Machine-learning estimates, not calculations

- MoB(001) (I4_1/amd)/PdSi(111) (Pnma) interface: ML-estimated r²SCAN+rVV10 work of separation 3.2 J m⁻²
- YNi2(100) (Fd-3m)/Nb5Ge3(211) (I4/mcm) interface: ML-estimated r²SCAN+rVV10 work of separation 3.59 J m⁻²
- Pd(111) on a TiSi(210) (FeB structure) substrate: ML-estimated r²SCAN+rVV10 (remark: this method has passed no lab check, and failed one on pairs that react) work of separation 4.13 J m⁻²
- I4/mcm TiSb2(110) on C2/c CaGa4O7(100): ML-estimated r²SCAN+rVV10 (remark: this method failed a lab check: work of separation) work of separation 1.75 J m⁻²